Properties predicted by machine learning for real and hypothetical materials (not simulated directly)

* ZrPt9Cu2 [P4/mmm]: ML-r2SCAN unscreened Drude plasma energy 4.61 eV
* Ca10YCu8Ge15 [P-6m2]: ML-r2SCAN unscreened Drude plasma energy 3.54 eV
* hexagonal Rh2V4NbScC7 [P-6m2]: ML-r2SCAN unscreened Drude plasma energy 2.98 eV
* tetragonal AuScGe5 [P4/mmm]: ML-r2SCAN unscreened Drude plasma energy 6.12 eV
* TaRu2Pt [P4/mmm]: ML-r2SCAN unscreened Drude plasma energy 6.04 eV
* monoclinic Pt4Fe4Mn3Sr3 [P2/m]: ML-r2SCAN unscreened Drude plasma energy 2.38 eV
* tetragonal Pd3Ir [I4/mmm]: ML-r2SCAN unscreened Drude plasma energy 5.29 eV
* orthorhombic CoCaSc [Fmmm]: ML-r2SCAN unscreened Drude plasma energy 2.12 eV
* hexagonal Zn2Sc2GeH [P6_3/mmc]: ML-r2SCAN unscreened Drude plasma energy 3.48 eV
* tetragonal ZnTi4Mg5 [P4/mmm]: ML-r2SCAN unscreened Drude plasma energy 2.81 eV
* monoclinic Rh2Ga4Zn4Nb2Sc [Cm]: ML-r2SCAN unscreened Drude plasma energy 2.79 eV
* tetragonal Pt5TiSc4 [P4/mmm]: ML-r2SCAN unscreened Drude plasma energy 5.87 eV
* Pd2Au [C2/c]: ML-r2SCAN unscreened Drude plasma energy 4.92 eV
* orthorhombic Zn9Nb2La3 [Immm]: ML-r2SCAN unscreened Drude plasma energy 2.55 eV
* rhombohedral SnNiRu2Sc4 [R-3m]: ML-r2SCAN unscreened Drude plasma energy 3.48 eV
* tetragonal IrNb2Zr [P4_2/mmc]: ML-r2SCAN unscreened Drude plasma energy 4.15 eV
* tetragonal GaCu4Ag3 [I4/mmm]: ML-r2SCAN unscreened Drude plasma energy 7.44 eV
* orthorhombic OsYb3 [Pnma]: ML-r2SCAN unscreened Drude plasma energy 1.69 eV
* monoclinic Sn4As2P [Pm]: ML-r2SCAN+rVV10 unscreened Drude plasma energy 4.42 eV
* hexagonal Rh6SrSb3As [P-6m2]: ML-r2SCAN unscreened Drude plasma energy 3.18 eV
* monoclinic Mg2Ga3In7 [P2/m]: ML-r2SCAN unscreened Drude plasma energy 6.66 eV
* orthorhombic ScTiIr2 [Pmmn]: ML-r2SCAN unscreened Drude plasma energy 4.53 eV
* tetragonal KPt5O [P4/mmm]: ML-r2SCAN unscreened Drude plasma energy 4.29 eV
* hexagonal IrYSi [P-6m2]: ML-r2SCAN unscreened Drude plasma energy 5.33 eV
* monoclinic Sc5Ge2 [C2/c]: ML-r2SCAN unscreened Drude plasma energy 1.51 eV
* monoclinic Al8Ag3 [C2/m]: ML-r2SCAN unscreened Drude plasma energy 8.30 eV
* rhombohedral GaZn2FeSc4 [R-3m]: ML-r2SCAN unscreened Drude plasma energy 3.62 eV
* Zn2CoNi17Pt14 [P-6m2]: ML-r2SCAN unscreened Drude plasma energy 4.89 eV
* orthorhombic Cu14In3Sc4Sm2 [Pnnm]: ML-r2SCAN unscreened Drude plasma energy 3.10 eV
* trigonal Bi2In4Ca [P3_221]: ML-r2SCAN+rVV10 unscreened Drude plasma energy 3.02 eV
* trigonal Cu3Pt4Ni2 [P3m1]: ML-r2SCAN unscreened Drude plasma energy 6.39 eV
* monoclinic Ni2Hf2B3 [C2/m]: ML-r2SCAN unscreened Drude plasma energy 3.48 eV